Formula & Space group & Method & Interband ε$_{2}$ at 5 eV \\
\hline
monoclinic Sb$_{6}$NiPd$_{2}$ & C2/m, no. 12 & ML-r2SCAN+rVV10 & 5.73 \\